Rough figures, taken from calculations and perturbed at random

approximate r2SCAN gives Sc(Al) diffusing via V(Al) [-3] in θ-Al2O3 a migration enthalpy (along [0 1 0]) of 3 eV.
approximate r2SCAN predicts that La on interstitial sites [+3] in In2O3 (space group Ia-3) (bixbyite) has an activation energy for migration (in all three dimensions) of 2.19 eV.
approximate r2SCAN gives the +2 state of mobile interstitial Ru in GaAs (space group F-43m) (zinc-blende) (remark: At the highest saddle the closed shell isn't the lowest electronic state; If the spin changes on the way, to 2 unpaired electrons, the barrier in r2SCAN in the smaller cell could be as low as 1.29 eV; If the spin changes on the way, to 4 unpaired electrons, the barrier in r2SCAN in the smaller cell could be as low as 1.36 eV) an energy barrier for diffusion (excluding formation) (in all three dimensions) of 1.55 eV.
approximate HSE06 gives B_i^+3 in wurtzite BeO (remark: r2SCAN's barrier changed by +0.32 eV from the smaller supercell to the larger, so it may not be converged in the cell's size) a migration barrier (in all three dimensions) of 1.91 eV.
approximate r2SCAN gives Zr substituting Rh and migrating via a Rh vacancy in Rh (space group Fm-3m) (fcc) a migration barrier (in all three dimensions) of 2.21 eV.
approximate r2SCAN gives mobile interstitial Ar, q = 0 in monoclinic ZrO2 a hopping barrier for long-range diffusion (within the (1 0 0) plane) of 2.34 eV.
approximate HSE06 predicts that Ti on interstitial sites in the +2 charge state in quartz-type GeO2 (remark: At the highest saddle the closed shell isn't the lowest electronic state) has a migration barrier (in all three dimensions) of 2.62 eV.
approximate HSE06 predicts that He migration by the interstitial mechanism in CdTe (space group F-43m) (zinc-blende, charge 0) has a kinetic barrier to long-range diffusion (in all three dimensions) of 0.64 eV.
approximate r2SCAN predicts that diffusing Ta interstitials carrying total charge +3 in Ga2O3 (space group C2/m) (β-phase) (remark: In r2SCAN a form with the displaced host atom further from the guest, or the host further rearranged, lies up to 0.5 eV below the lowest compact form) has a migration barrier (along [0 0 1]) of 1.63 eV.
approximate r2SCAN gives Ti on Sn moving with a neighbouring V_Sn with charge -4 in rutile SnO2 a diffusion barrier (along [0 0 1]) of 2.99 eV.
approximate r2SCAN gives the Pd interstitial in charge state +2 in hafnon, HfSiO4 an activation energy for migration (along [0 0 1]) of 0.9 eV.
approximate HSE06 gives the +1 state of the interstitial Ag atom in TiO2 (anatase) an activation energy for migration (in all three dimensions) of 0.71 eV.